Estimates, from a fitted model

For each compound: ML-estimated Young's modulus [gigapascals]; ML-estimated mean atomic volume [Å³]; ML-estimated thermal conductivity [W/(m K)]; ML-estimated formation enthalpy per atom [eV/at.]; ML-estimated bulk modulus [gigapascals]
Yb2Er2Lu2Ge6O21 = 168 13.0 3.58 -2.91 146
Sr2NbBiSiO8 = 123 14.3 0.93 -2.85 88
La0.77Pr2.23NbH7 = 109 13.1 14.1 -0.62 74
Ta0.94Cr0.06C0.94 = 493 11.0 33.4 -0.70 342
Zr0.1Cr0.9B = 464 9.1 19.0 -0.51 250
cubic Sm2Zr2Se4.9O2.1 (space group Fd-3m) = 103 22 1.09 -2.43 84
Si0.25P0.75 = 107 16.8 21.8 -0.18 65
Mg0.85Fe0.15O = 266 9.6 7.5 -2.83 163